Within ML-r2SCAN+rVV10, Zr4Y4O5N4I6 (space group P-4m2) is found to have a highest phonon frequency ω_max of 823 1/cm.